Estimates for ideal, clean interfaces

crystal; method; remark; work of separation (WoS) [J m-2]
BaCl2(100) [Pnma] on ZnSb2O6(100) [P42/mnm]; ML-estimated r²SCAN+rVV10; -; 0.84
Si3N4(10-10) [P31c] on Bi2Al4O9(010) [Pbam]; ML-estimated r²SCAN+rVV10; -; 2.68
CuMnAs(001) [P4/nmm] on CaSb2O6(10-12) [P-31m]; ML-estimated r²SCAN+rVV10; this method failed a lab check: work of separation; 1.78
Cmcm YSi(111) on Pm-3m SmRh(100); ML-estimated r²SCAN+rVV10; -; 3.44
MoO2(100) [P42/mnm] on NbTe2(20-1) [C2/m]; ML-estimated r²SCAN+rVV10; -; 0.3
Zr(0001) [P63/mmc] on MgAl2O4(111) [Fd-3m]; ML-estimated r²SCAN+rVV10; this method failed a lab check: work of separation; 2.84
ScPt(110) [Pm-3m] on NaInSe2(10-14) [R-3m]; ML-estimated r²SCAN+rVV10; this method failed a lab check: work of separation; 1.22
SrGeTeO6(0001) [P312] on Si(111) [Fd-3m]; ML-estimated r²SCAN+rVV10; -; 0.47